Within ML-r2SCAN with HSE06's shift, melt-quenched amorphous ZnO–Ta₂O₅–GeO₂–WO₃ (61.4 mol% ZnO, 13.6 mol% Ta₂O₅, 13.6 mol% GeO₂, 11.4 mol% WO₃) (remark: a learned potential made the glass; this method failed a lab check) is found to have an estimated Tauc band gap of 4.24 eV. melt-quenched amorphous SiO₂–Al₂O₃ (80.2 mol% SiO₂, 19.8 mol% Al₂O₃) was studied in ML-r2SCAN with HSE06's shift (remark: a learned potential made the glass; this method failed a lab check), where its estimated Tauc band gap equals 6.58 eV. melt-quenched amorphous In₂₉Te₆Se₆₅ (at.%) was studied in ML-r2SCAN with HSE06's shift (remark: a learned potential made the glass; this method failed a lab check), where its estimated Tauc band gap equals 1.22 eV. Within ML-r2SCAN with HSE06's shift, melt-quenched amorphous Te₇₅Y₂₅ (remark: a learned potential made the glass; this method failed a lab check) is found to have an estimated Tauc band gap of 1.11 eV.